Throughout this document, values are a machine-learned model's estimates of what the named functional would produce, not calculations or measurements. Some random noise has been added.

The ML-HSE06 prediction for the defect binding energy (pair and separate parts all uncharged, positive means bound) of one Fe atom in an interstitial position and interstitial Ti side by side in SnO2 (P42/mnm) is -0.08 eV.
For the first-neighbour pair formed by an extra S atom between lattice sites and N occupying one F site in fluorite CaF2, we find the ML-HSE06 binding energy (cost of moving the two defects far apart, all species neutral) to be 4.5 eV.
Next is one Nb atom in an interstitial position with a single Ta interstitial as its nearest neighbour in bixbyite Sc2O3, where ML-HSE06 puts the neutral-state binding energy at about 0.6 eV.
According to ML-HSE06, the pair stabilization energy (energy saved by combining two neutral defects into a neutral complex) for a pair of adjacent defects in zinc-blende BAs comprising Ta occupying one B site and a single H atom replacing As equals about 4.40 eV.
Question: For the 1NN complex of As at a site normally held by Zn with one Pd atom in place of a host Zn atom in wurtzite ZnO, what is the binding energy (cost of moving the two defects far apart, all species neutral) in ML-HSE06? Answer: 1.74 eV.
Property: defect binding energy (pair and separate parts all uncharged, positive means bound); system: a defect pair in MgO with the Sc interstitial next to F substituting for O; ML-HSE06 value: 1.2 eV.
Within ML-HSE06, the defect-defect binding energy for C occupying one O site directly beside substitutional P on the O site in monoclinic ZrO2 (remark: all defects neutral) comes to about 2.6 eV.
Property: pairing energy (isolated neutral defects minus neutral pair, positive if bound); system: the Au_i defect as a nearest neighbour of As at a site normally held by Be in wurtzite BeO; ML-HSE06 value: 3.44 eV.
For the binding energy (cost of moving the two defects far apart, all species neutral) for the 1NN complex of Y at a site normally held by Hf with an extra Cr atom between lattice sites in monoclinic HfO2, the ML-HSE06 value is about 5.21 eV.
In the ML-HSE06 description of ZnO (P63mc) with the As-on-O substitution sitting right next to one B atom in an interstitial position, the pairing energy (isolated neutral defects minus neutral pair, positive if bound) is 1.9 eV.
The ML-HSE06 neutral-state binding energy for a complex of a vacancy on the Se sublattice and a single Au adatom at nearest-neighbour separation in monolayer MoSe2 is about 3.11 eV.
For a system consisting of the V_C defect paired with Na at an interstitial site at nearest-neighbour distance in 4H-SiC, the ML-HSE06 binding energy (energy released when two neutral defects form a neutral pair) is 2.90 eV.
As for one Na atom in place of a host Cu atom and interstitial Hf in adjacent positions in the cuprite Cu2O lattice, the binding energy (neutral pair relative to its separate neutral parts, positive if bound) with ML-HSE06 comes out at 1.1 eV.
The pair binding energy obtained with ML-HSE06 for one vanadium atom in an interstitial position with Ti at an interstitial site as its nearest neighbour in rock-salt MgO (remark: all defects neutral) is 4.4 eV.
